Neural-network predictions for real and hypothetical materials (not first-principles results)

1. BaCaGe (space group #129), Vac_{Ba}^0, Ba-rich limit: ML-DFT-r2SCAN E_form 2.4 eV
2. Bi3DyO6 (space group #73), Vac_{O}^0, O-rich limit: ML-DFT-r2SCAN E_form 3.4 eV
3. yttrium oxytelluride (space group #146), Vac_{Te}^0, Te-rich limit: ML-DFT-r2SCAN E_form 3.6 eV
4. GaMg3N (space group #63), Vac_{N}^0, N-rich limit: ML-DFT-r2SCAN E_form 2.9 eV
5. Au2Ba3Ni (space group #63), Vac_{Ni}^0, Ni-rich limit: ML-DFT-r2SCAN E_form 0.0 eV
6. Ca8FeTi4 (space group #12), Vac_{Ti}^0, Ti-rich limit: ML-DFT-r2SCAN E_form 1.0 eV
7. Al2Ir2PtSbTa3 (space group #119), Vac_{Pt}^0, Pt-rich limit: ML-DFT-r2SCAN E_form 5.2 eV
8. O9Ru2Sr3Tl2 (space group #1), Vac_{O}^0, O-rich limit: ML-DFT-r2SCAN E_form 2.4 eV
9. Fe2LuSi2 (space group #57), Vac_{Si}^0, Si-rich limit: ML-DFT-r2SCAN E_form 2.9 eV
10. Au56Cu8GaSi2 (space group #216), Vac_{Au}^0, Au-rich limit: ML-DFT-r2SCAN E_form 0.1 eV
11. barium manganite (space group #2), Vac_{O}^0, O-rich limit: ML-DFT-r2SCAN E_form 2.9 eV
12. O2TiV (space group #12), Va_{O}^0, O-rich limit: ML-r²SCAN+U E_form 5.9 eV
13. F3Rb2Tl (space group #12), Vac_{Tl}^0, Tl-rich limit: ML-DFT-r2SCAN E_form 2.8 eV
14. K2Ge2S5·H2O (space group P1), neutral Ge vacancy, Ge-rich: ML-DFT-r2SCAN E_form 2.1 eV
15. Sn3Zr5 (space group #193), Vac_{Sn}^0, Sn-rich limit: ML-DFT-r2SCAN E_form 4.1 eV
16. Ag2Cs2F7K (space group #139), Vac_{Ag}^0, Ag-rich limit: ML-DFT-r2SCAN E_form 1.6 eV
17. Sc3Zn2 (space group P4/mmm), neutral Zn vacancy, Zn-rich: ML-DFT-r2SCAN E_form 1.7 eV
18. GaLaSr4Te4 (space group #87), Vac_{Te}^0, Te-rich limit: ML-r²SCAN+rVV10 E_form 4.5 eV
19. CuSSr (space group #62), Vac_{Cu}^0, Cu-rich limit: ML-DFT-r2SCAN E_form -0.5 eV
20. Cu2S3Se (space group #4), Vac_{Se}^0, Se-rich limit: ML-r²SCAN+rVV10 E_form 0.9 eV
21. NiPdV (space group #59), Va_{Ni}^0, Ni-rich limit: ML-DFT-r2SCAN E_form 1.9 eV
22. TiNbN2 (space group P4/mmm), neutral N vacancy, N-rich: ML-r²SCAN+rVV10 E_form 1.9 eV
23. cadmium thioaluminate (space group #160), Vac_{S}^0, S-rich limit: ML-r²SCAN+rVV10 E_form 1.5 eV
24. La6BO6N3 (space group Cmcm), neutral La vacancy, La-rich: ML-DFT-r2SCAN E_form 8.1 eV